PaLi$_{3}$O$_{4}$ (I4/mmm) | ML-HSE | predicted band gap 4.93 eV
monoclinic Ca2MnIrO6 (P21/m) | ML-HSE | predicted band gap 0.49 eV
TiAc$_{2}$O$_{5}$ (Cmc2$_{1}$) | ML-HSE | predicted band gap 5.11 eV
Na3ScI4Br2 (C2) | ML-GW (G0W0@r²SCAN) | predicted band gap 4.87 eV
Al2SnI8 (P3121) | ML-HSE | predicted band gap 3.48 eV
AgAlGe$_{2}$Se$_{2}$O$_{4}$ (R$\bar{3}$m) | ML-HSE | predicted band gap 1.93 eV
Mg2GeBr6 (P-31m) | ML-HSE | predicted band gap 4.06 eV
Zn8SeO7 (F-43m) | ML-HSE | predicted band gap 1.97 eV
Bi$_{4}$Mn$_{3}$La (Pm) | ML-HSE | predicted band gap 0.00 eV
SrSb3CuS6 (Pmc21) | ML-HSE | predicted band gap 1.63 eV
SnO$_{5}$Se (Pnma) | ML-HSE | predicted band gap 3.68 eV
Sn$_{3}$In$_{2}$AlMg$_{16}$ (C2/m) | ML-HSE | predicted band gap 0.00 eV